crystal; space group; case; theory; remark; result
Ni11AsO24; P1; -; ML-r2SCAN+U; -; estimated gap slope with log volume 0.5 eV
orthorhombic GaNi₃Y₃; Cmcm; -; ML-r2SCAN meta-GGA; -; interband ε2 (0.5 eV) 80
Fe2BeN; Pmmn; -; ML-r2SCAN meta-GGA; -; mean interband ε2 from 800 to 2500 nm 33
Y3PtGa3Ir2; P-62m; -; ML-r2SCAN meta-GGA; -; mean sound speed 2.2 km/s
LaHo5SiAg3Pt3; P4mm; -; ML-r2SCAN meta-GGA; -; mean sound speed 1.9 km/s
cubic Mn₃Mo; Pm3̄m; -; ML-r2SCAN meta-GGA; -; highest phonon frequency 278 cm-1
trigonal Ni₂InSrP; P3̄m1; -; ML-r2SCAN meta-GGA; probably metallic, and in good metals electrons carry most of the heat; minimum lattice thermal conductivity 0.76 W/(m K)
orthorhombic Cd₂MgSb₆; F222; -; ML-HSE06 hybrid DFT; -; electronic polarisability 51 Å³ per formula unit
tetragonal AlZn₂AgS₄; I4̄2m; evaluated at temperature T = 300 K; ML-r2SCAN+rVV10; -; lattice thermal conductivity 4 W/(m K)
orthorhombic Ag₂GeTe₂Se; Imm2; -; ML-r2SCAN+rVV10; -; interband ε2 (5 eV) 8.1
Si7H7BrO; P21; -; ML-r2SCAN+rVV10 shifted to the HSE06 gap; -; refractive index at long wavelengths 2.2
Mg3Ni8As8; P-6; (10-11) surface; ML-r2SCAN meta-GGA; -; tensile surface stress averaged over directions 1.4 N/m